1. AsO5Sb (space group C2/c): ML-DFT-r2SCAN predicted change in band gap per unit volumetric strain -6.85 eV
2. N5Rh2V (space group P-4m2): ML-DFT-r2SCAN fractional change in magnetic moment per fractional change in volume 3.68